Surrogate-model predictions for known or invented materials.

Compound; Symmetry; System; Method; Remark; Result
CaLa2ZnO5 (102); No. 140; from the bulk band edges; ML-HSE06; -; IP 5.17 eV
KNdSiS4 (001); No. 4; from the bulk band edges; ML-r2SCAN+rVV10; 4f levels left out; IP 4.50 eV
ordered RbIn0.5Al0.5Sn2; No. 9; -; ML-r2SCAN+rVV10; -; bulk modulus K 35.6 GPa
Ba2SrBe6N6; No. 1; -; ML-HSE06; -; estimated electronic band gap 2.59 eV